| Compound | Symmetry | System | Method | Wave-like tunneling share of κL in percent |
|---|---|---|---|---|
| NiSc3O6 | P21/c | at 300 K | ML-r2SCAN+U | 15.9 |
| Ca4N4Zr | P-1 | at 300 K | ML-r²SCAN | 9.5 |
| Mg2ZnGeS4 | I-4 | at 300 K | ML-r²SCAN | 4.9 |
| ZnSb2O6 | P42/mnm | at 300 K | ML-r²SCAN | 2.0 |